Compound & Space group & System & Method & H₂O adsorption energy using the regularized-restored SCAN (r²SCAN) functional [eV] \\
\hline
MnRu2Ir5 & I4/mmm & (100) surface & ML-r2SCAN & -0.64 \\